Within ML-r²SCAN, GaNbCa₂Si₂O₁₀ in P1, No. 1 is found to have an α_V/3 at 300 K of 7.4 ×10⁻⁶ K⁻¹. Within ML-r²SCAN, a dilute Cu solute in W in Pm-3n is found to have a solution energy relative to the elemental solute of 1.23 eV. Within ML-r2SCAN+rVV10, the (111) surface of cesium titanium chloride (Cs₂TiCl₆) in Fm3̄m, No. 225 (from the bulk band edges) is found to have an E_vac − E_VBM of 6.88 eV. TiNi₂B₂Ru in P4/mbm, No. 127 was studied in ML-r2SCAN, quasi-harmonic to first order, where its mean linear thermal expansion coefficient at 300 K from r2SCAN equals 8.0 ×10⁻⁶ K⁻¹. CuFeSc2O5 in P63/mmc was studied in ML-r2SCAN+U, where its B_0 equals 170 GPa. Within ML-r2SCAN+rVV10, NbBi₂₄Sb₇Te₄₈ in P1, No. 1 is found to have a B_0 of 24.1 GPa. LaPaO4 in R-3m was studied in ML-DD-r2SCANH with spin-orbit coupling, where its estimated E_g equals 5.40 eV. Within ML-r²SCAN, an YPd₃/Ga₂AsP (110) Schottky junction is found to have an interface energy per unit area of 0.28 J/m^2. the GeSiSe₃ (101̄3) surface in P3̄1m, No. 162 was studied in ML-r2SCAN+rVV10, where its work function φ equals 5.15 eV. Within ML-r2SCAN+U, Fe₂ScMg₂LaO₈ in I4mm, No. 107 is found to have an effective mass of electrons of 8.6 m_0. CuGe₂Rh₆ in Fm3̄, No. 202 was studied in ML-PBEsol, where its B_0 equals 238 GPa. Within ML-r²SCAN, Hf₇₅Fe₁₂Ta₁₃ amorphous alloy (remark: a learned potential made the glass) is found to have a density (d) of 13.79 g/cm^3. Within ML-r²SCAN, the Al₃Lu₂C₃N (101̄0) surface in P6₃/mmc, No. 194 is found to have an E_vac − E_VBM of 3.73 eV. Within ML-r2SCAN+rVV10, Zr₂Th₃Li₅Rb₅O₁₅ in Cmcm, No. 63 is found to have a m_h of 4.1 m_0. Within ML-r2SCAN+rVV10, intermetallic Ba₂IrGa₂ in R3̄m, No. 166 is found to have an estimated E_g of 0.00 eV. Within ML-r²SCAN, amorphous Si69Ag27Al4 oxide (remark: a learned potential made the glass) is found to have a total dielectric constant (electronic + ionic) of 6.18.